According to ML-r²SCAN+rVV10, strontium erbium fluoride (SrErF5) (P2_1/c) has a mdh* of 13 m₀.
At the ML-r2SCAN meta-GGA level, Rb3AsO3Te (R3c) shows a mdh* of 19 m₀.
At the ML-r2SCAN meta-GGA level, zirconium titanium oxide (Zr3TiO8) (P-1) shows a mdh* of 4 m₀.
According to ML-r²SCAN+rVV10, C14H17BrO3 (Cc) has a mdh* of 11 m₀.
At the ML-r²SCAN+rVV10 level, C13H13O5PW (P-1) shows a mdh* of 11 m₀.
According to ML-r2SCAN meta-GGA, calcium yttrium silver sulfide (CaYAgS3) (Cmcm) has a mdh* of 1.4 m₀.
According to ML-r2SCAN meta-GGA, cobalt(II) iodate (Co(IO3)2) (P2_1) has a mdh* of 10 m₀.
According to ML-r2SCAN meta-GGA, SnSiO3 (P1) has a mdh* of 2.7 m₀.
According to ML-r²SCAN+rVV10, O6H9P5Hf (P-1) has a mdh* of 3.5 m₀.
At the ML-r2SCAN meta-GGA level, Na7H5O (Cmcm) shows a mdh* of 10 m₀.
According to ML-r²SCAN+rVV10, barium calcium arsenide (Ba2CaAs2) (P2_1/c) has a mdh* of 5 m₀.
At the ML-r2SCAN meta-GGA level, Cu2CdPoS4 (I-4) shows a mdh* of 2.7 m₀.
According to ML-r²SCAN+rVV10, magnesium beryllium telluride (MgBeTe2) (Pmmm) has a mdh* of 1.1 m₀.
According to ML-r2SCAN meta-GGA, potassium dimolybdate (K2Mo2O7) (Pbcm) has a mdh* of 10 m₀.
According to ML-r2SCAN meta-GGA, gadolinium scandium nitride (GdSc2N3) (P-3m1) has a mdh* of 0.8 m₀.
At the ML-r2SCAN meta-GGA level, LiZn(BH4)3 (P2_1/c) shows a mdh* of 6 m₀.
According to ML-r²SCAN+U, cobalt gallium oxide (Co2Ga2O7) (Fdd2) has a mdh* of 7 m₀.
According to ML-r2SCAN meta-GGA, thallium strontium aluminum fluoride (TlSr2Al2F11) (I4/mmm) has a mdh* of 11 m₀.
According to ML-r²SCAN+rVV10, C21H13BF2N2S (P-1) has a mdh* of 7 m₀.
At the ML-r²SCAN+rVV10 level, rubidium lithium technetium chloride (RbLiTcCl6) (P-31c) shows a mdh* of 11 m₀.
At the ML-r²SCAN+rVV10 level, C11H18F3IO3 (P2_1/m) shows a mdh* of 11 m₀.
At the ML-r²SCAN+rVV10 level, Rb5Tl5Cl6F4 (P2_1/m) shows a mdh* of 4 m₀.
According to ML-r2SCAN meta-GGA, ZrSi2N4 (Pbam) has a mdh* of 1.6 m₀.
At the ML-r²SCAN+rVV10 level, potassium manganese zirconium sulfide (K2MnZr3S8) (R3m) shows a mdh* of 5 m₀.
At the ML-r2SCAN meta-GGA level, ZnSO4 (Cmcm) shows a mdh* of 2.9 m₀.
According to ML-r2SCAN meta-GGA, silver zinc indium selenide (AgZnInSe3) (Cm) has a mdh* of 1.3 m₀.
At the ML-r2SCAN meta-GGA level, RbLi6SbO6 (R-3m) shows a mdh* of 3.8 m₀.
At the ML-r2SCAN meta-GGA level, boron phosphide (BP) (F-43m) shows a mdh* of 1.1 m₀.
According to ML-r²SCAN+U, BiCr(SeO3)3 (P2_12_12_1) has a mdh* of 10 m₀.
At the ML-r2SCAN meta-GGA level, GaAs3P2O12 (Imma) shows a mdh* of 3.9 m₀.
According to ML-r²SCAN+rVV10, magnesium molybdenum chloride (MgMo6Cl14) (R-3) has a mdh* of 13 m₀.
According to ML-r²SCAN+rVV10, YCuSeS (P3m1) has a mdh* of 1.1 m₀.